Machine-learning estimates, not calculations

P63/mmc La(0001) on Cmcm HfGe2(001) by ML-predicted r2SCAN+rVV10 → work of separation 2.5 J/m²
PaAs₂(001)/Cu₂CdSnTe₄(001) interface by ML-predicted r2SCAN+rVV10 (remark: this method failed a lab check: work of separation) → work of separation 0.7 J/m²
PdCu₃(110)/Fe₃Al₂Si₄(010) interface by ML-predicted r2SCAN+rVV10 → work of separation 4 J/m²
ScS(100)/LiOH(001) interface by ML-predicted r2SCAN+rVV10 (remark: this method failed a lab check: work of separation) → work of separation 0.3 J/m²
NbPd₃(112)/Nb₅Te₄(110) interface by ML-predicted r2SCAN+rVV10 → work of separation 2 J/m²
Fe₂O₃(0001)/AlSb(111)A interface by ML-predicted r2SCAN+rVV10 → work of separation 2 J/m²
Tc(0001)/BaMoO₄(001) interface by ML-predicted r2SCAN+rVV10 (remark: this method failed a lab check: work of separation) → work of separation 1.2 J/m²
Pt₃Si(10-1)/ScAs(100) interface by ML-predicted r2SCAN+rVV10 → work of separation 1.9 J/m²
Ba₃SnO(110)/Ti(0001) interface by ML-predicted r2SCAN+rVV10 → work of separation 1.4 J/m²
PdCu₃(100)/Bi₃Se₄(0001) interface by ML-predicted r2SCAN+rVV10 → work of separation 1.6 J/m²
ScSi(111)/LuMg(110) interface by ML-predicted r2SCAN+rVV10 → work of separation 2.1 J/m²
Mo₂N(100)/Ti₃AlN(100) interface by ML-predicted r2SCAN+rVV10 → work of separation 4.7 J/m²